Estimates for ideal, clean interfaces

[ML-r2SCAN+rVV10] Cu2MgSiS4(110) with a VH2(111) overlayer (remark: this method failed a lab check: work of separation): W_sep = 0.4 J m⁻²
[ML-r2SCAN+rVV10] CaZn2P2(10-11) with a Pt2Si3(0001) overlayer (remark: this method failed a lab check: work of separation): W_sep = 1.5 J m⁻²
[ML-r2SCAN+rVV10] F-43m AlSb(110) on Ama2 Sr2SnS4(100): W_sep = 0.6 J m⁻²
[ML-r2SCAN+rVV10] P-3m1 Ti2O(01-11) on C2/m Nb2Se(100): W_sep = 2.4 J m⁻²